ML-r²SCAN gives CaYP7O20 in C2/c an electron band mass of 0.57 m0. ML-r²SCAN predicts that Ag5VS4F2 in Amm2 has an electron band mass of 0.88 m0. ML-r²SCAN+rVV10 predicts that ZnSc2Se4 in I-4 has an electron band mass of 0.90 m0. ML-r²SCAN+rVV10 gives C9H11AlO2Mo in P-1 an electron band mass of 10.1 m0. ML-r²SCAN+rVV10 gives YPS4 in P2_1/c an electron band mass of 1.11 m0. ML-r²SCAN+U gives Cs2MnF6 in P4_2/mnm an electron band mass of 10.3 m0. ML-r²SCAN+U gives Ag2Fe(PO4)Te in Pbcn an electron band mass of 7.2 m0. ML-r²SCAN+rVV10 predicts that Y2Sn3Te6 in C2/m has an electron band mass of 0.40 m0. ML-r²SCAN+rVV10 predicts that C4H4N4Cl2 in P2_1/c has an electron band mass of 4.1 m0. ML-r²SCAN+U predicts that Mn5Ru10Cl16F8 in Imm2 has an electron band mass of 10.3 m0. ML-r²SCAN+U+rVV10 gives SrSnH4O4 in R3 an electron band mass of 1.27 m0. ML-r²SCAN+rVV10, without spin-orbit coupling, over all directions gives CdGa2S4 in Fd-3m an electron band mass of 0.219 m0. ML-r²SCAN+rVV10 gives C16H10TlF6N4O2Sb in P-1 an electron band mass of 5.6 m0. ML-r²SCAN+rVV10 predicts that MgCoS2 in Pna2_1 has an electron band mass of 5.6 m0. ML-r²SCAN predicts that Cd2SnO4 in Pbca has an electron band mass of 0.190 m0. ML-r²SCAN gives SrYAuS3 in Cmcm an electron band mass of 0.62 m0.